Estimates, from a fitted model

For Rb4HgAs2, the room-temperature ML-estimated band gap is 0.96 eV.